Machine-learning estimates, not calculations

{"formula": "anatase TiO₂", "case": "aluminum dopant on a titanium site next to a silver dopant on a titanium site (AlTi–AgTi)", "xc": "ML-estimated hybrid DFT (HSE06)", "pair binding energy (positive means attraction) for Fermi energy at the conduction band edge [eV]": -0.07}
{"formula": "alpha-GaN", "case": "nitrogen vacancy next to a hafnium dopant on a gallium site (VN–HfGa)", "xc": "ML-estimated hybrid DFT (HSE06)", "pair binding energy (positive means attraction) for Hf_{Ga}[+] + V_{N}[0] ⇌ (Hf_{Ga}-V_{N})[+] [eV]": 0.38}
{"formula": "cubic GaAs", "case": "molybdenum dopant on a gallium site next to a copper dopant on a gallium site (MoGa–CuGa)", "xc": "ML-hybrid DFT (HSE06)", "pair binding energy (positive means attraction) for Cu_{Ga}[2-] + Mo_{Ga}[+] ⇌ (Cu_{Ga}-Mo_{Ga})[-] [eV]": 0.65}
{"formula": "diamond-cubic Ge", "sg": "Fd3̄m, No. 227", "case": "tellurium-vacancy complex (VGe–TeGe)", "xc": "estimated hybrid DFT (HSE06)", "pair binding energy (positive means attraction) for Te_{Ge}[2+] + V_{Ge}[-] ⇌ (Te_{Ge}-V_{Ge})[+] [eV]": 1.75}
{"formula": "rutile SnO₂", "sg": "P4₂/mnm, No. 136", "case": "tin vacancy next to a boron dopant on a tin site (VSn–BSn)", "xc": "ML-predicted hybrid DFT (HSE06)", "pair binding energy (positive means attraction) for neutral pair from neutral constituents [eV]": 1.62}
{"formula": "β-Ga₂O₃", "sg": "C2/m, No. 12", "case": "sulfur dopant on an oxygen site next to an iodine dopant on an oxygen site (SO–IO)", "xc": "ML-predicted hybrid DFT (HSE06)", "pair binding energy (positive means attraction) for I_{O}[+] + S_{O}[0] ⇌ (I_{O}-S_{O})[+] [eV]": 0.15}
{"formula": "zircon (ZrSiO₄)", "case": "phosphorus dopant on an oxygen site next to a calcium dopant on a zirconium site (PO–CaZr)", "xc": "ML-predicted hybrid DFT (HSE06)", "pair binding energy (positive means attraction) for Ca_{Zr}[2-] + P_{O}[0] ⇌ (Ca_{Zr}-P_{O})[2-] [eV]": 0.24}
{"formula": "h-BN", "case": "titanium dopant on a boron site next to a silicon dopant on a nitrogen site (TiB–SiN)", "xc": "ML-estimated hybrid DFT (HSE06)", "pair binding energy (positive means attraction) for Si_{N}[2+] + Ti_{B}[+] + h⁺ ⇌ (Si_{N}-Ti_{B})[4+] [eV]": 0.32}